Estimated by a model fitted to DFT

When ruthenium diffusing interstitially in cuprite Cu2O (charge state +2) is calculated with estimated HSE, the migration barrier is 1.22 eV.